# A fitted model's guesses for possibly hypothetical materials

We ran ML-r2SCAN+rVV10 with HSE06 band edges on a film of tetragonal MnPd (001) on orthorhombic Sb2S3 (100) (remark: this method failed a lab check) and found that its Schottky barrier height for electrons is 0.7 eV. We ran ML-DFT-r2SCAN on the silicon–strontium anti-site defect pair in strontium orthosilicate in Pna21, no. 33 (charge: 0) and found that its close anti-site pair energy is 7.1 eV. We ran ML-DFT-HSE06 on C9H10ClNO2(01-1) in P-1, no. 2 (from the bulk band edges) and found that its E_vac − E_VBM is 6.1 eV. We ran ML-DFT-r2SCAN on amorphous Nb0.6Ga0.25Al0.15O2.1 (remark: a learned potential made the glass) and found that its static relative permittivity εr is 16. When Co3SnSe5 in Aem2, no. 39 is calculated with ML-DFT-HSE06, the predicted electronic band gap is 0.1 eV. We ran ML-DFT-r2SCAN on neutral V_O in Tl3Ca4O12 in R3, no. 146 (under oxygen-rich conditions) and found that its formation energy is -0.5 eV. We ran ML-RPBE on Y3VN4(31-1) in C2/m, no. 12 and found that its energy of oxygen adsorption with the revised Perdew–Burke–Ernzerhof (RPBE) functional is -0.7 eV. When Rb_i in RbInO2 in R-3m, no. 166 (at the chemical potential limit most favorable to the defect) is calculated with ML-r2SCAN with HSE06 band edges (remark: further charges may be stable), the defect formation energy at mid-gap is 4.3 eV. When Be3(AsO4)2 in C2/c is calculated with ML-DFT-r2SCAN, the hole effective mass mp* is 6 m0. We ran ML-r2SCAN+rVV10 on amorphous Sb8Se42Si50 (remark: a learned potential made the glass) and found that its Young's modulus E is 33 GPa. We ran ML-DFT-HSE06 on Ca6IrWO14 in P1 and found that its hole effective mass mp* is 9 m0. When MnFeAs2 in P-4m2, no. 115 is calculated with ML-DFT-r2SCAN, the predicted electronic band gap is 0.0 eV. We ran ML-r2SCAN+rVV10 on amorphous Si54Sn46 oxide (remark: a learned potential made the glass) and found that its Young's modulus E is 76 GPa. When Mg on Li's site in Li2ZnTi3O8 in P4332 is calculated with ML-r2SCAN with HSE06 band edges (remark: further charges may be stable), the donor level (+/0) above Ev is 4.1 eV. We ran ML-DFT-HSE06 on GdSb2O4I in P21/c, no. 14 and found that its predicted electronic band gap is 2.7 eV. We ran ML-r2SCAN, from the Fermi surface on ZrAl3B3 in P63/mmc, no. 194 and found that its average plasma frequency ωp is 4.8 eV.